Estimates for ideal, clean interfaces

ML-r²SCAN+rVV10 predicts that a Ga (010) coating on zinc blende-structured BN (110) (remark: this method failed its lab check) has an ideal work of separation (W_sep) of 0.76 J/m^2.
ML-r²SCAN+rVV10 gives TiAl3 (101) [I4/mmm] on top of SrO (100) [Fm-3m] (remark: this method failed a lab check: work of separation) a separation work of 1.53 J/m^2.
ML-r²SCAN+rVV10 predicts that Fm-3m Co2MnSi(110) on R-3 TiNb3O6(10-11) (remark: this method failed a lab check: work of separation) has a separation work of 1.41 J/m^2.
ML-r²SCAN+rVV10 gives YZn (110) [Pm-3m] on top of FeAl3Si2 (110) [Pbcn] a separation work of 2.53 J/m^2.
ML-r²SCAN+rVV10 predicts that CaTe (100) [Fm-3m] on top of CaCl2 (100) [Pnnm] has a separation work of 0.27 J/m^2.
ML-r²SCAN+rVV10 predicts that a Be (0001) coating on polar orthorhombic hafnia-structured HfO2 (110) (remark: this method failed a lab check: a work of adhesion's change between two substrates) has an ideal work of separation (W_sep) of 1.57 J/m^2.
ML-r²SCAN+rVV10 predicts that Fd-3m TiW(111) [bcc (111)] on Pm-3m Cu3Au(111) has a separation work of 3.37 J/m^2.
ML-r²SCAN+rVV10 gives Cu (111) [Fm-3m] on top of BP (111)B [F-43m] (remark: this method failed a lab check: work of separation) a separation work of 1.97 J/m^2.
ML-r²SCAN+rVV10 gives Cu3Au (100) [Pm-3m] on top of ZnGeP2 (110) [I-42d] (remark: this method failed a lab check: work of separation) a separation work of 2.21 J/m^2.
ML-r²SCAN+rVV10 gives LaRh (001) [Cmcm] on top of NbN (10-12) [P-6m2] a separation work of 3.75 J/m^2.
ML-r²SCAN+rVV10 predicts that P6/mmm ThIr5(0001) on F-43m YNiSb(110) (remark: this method failed a lab check: work of separation) has a separation work of 3.68 J/m^2.
ML-r²SCAN+rVV10 gives BaCl2 (001) [Pnma] on top of ZnPtF6 (01-12) [R-3] a separation work of 0.41 J/m^2.